{"compound": "Ba8Rh3Pd", "space_group": "R-3m", "method": "ML-r2SCAN+rVV10", "modulus of elasticity in shear [GPa]": 6.4}
{"compound": "Fe(110) on YF3(010) (β-YF3 structure)", "method": "ML-r2SCAN+rVV10", "remark": "this method failed a lab check", "work of separation [J/m²]": 0.56}
{"compound": "YSb3Te6", "space_group": "R-3m", "system": "(0001) face, from the bulk band edges", "method": "ML-HSE06", "IP [eV]": 5.37}
{"compound": "Sr6Ca7Pd6Au6", "space_group": "P21/m", "method": "ML-r2SCAN", "bulk modulus B0 [GPa]": 43.6}
{"compound": "Zr(10-10)/YAlO3(100) junction", "method": "ML-r2SCAN+rVV10", "remark": "this method failed a lab check", "work of separation [J/m²]": 2.21}
{"compound": "Gd2Mo4O15", "space_group": "P-1", "method": "ML-r2SCAN", "hole eff. mass [m0]": 18.2}
{"compound": "In0.5Ga0.5As0.9375P0.0625/GaP0.1875Sb0.8125 interface, coherently strained to (001)-oriented GaSb", "method": "ML-HSE06+SOC", "remark": "this method failed a lab check", "ΔEv (In0.5Ga0.5As0.9375P0.0625 relative to GaP0.1875Sb0.8125) [eV]": -0.35}
{"compound": "P21/c Pb2O3(10-1) on C2/c Ba2ZnO3(001), fit 3", "method": "ML-r2SCAN+rVV10 with HSE06 band edges", "ΔEv (Pb2O3 relative to Ba2ZnO3) [eV]": 0.09}